# Learned estimates of DFT results (not simulated directly)

ML-r2SCAN with HSE06's shift run on a-Si0.38Al0.34B0.28O1.69 (remark: a learned potential made the glass; this method failed a lab check) finished: predicted Tauc band gap = 6.9 eV
ML-DD-r2SCANH with spin-orbit coupling run on triclinic Sr3Ga2P4 (P1) finished: predicted band gap E_g = 2.0 eV
ML-r2SCAN+rVV10 with HSE06 band edges run on cubic Fe(100)/BN(10-10) [P63mc] interface (remark: this method failed a lab check) finished: φ_Bn = 3.5 eV
ML-r²SCAN run on NaPa3P4 (R-3m), neutral Pa vacancy, Pa-rich finished: formation energy = 3.3 eV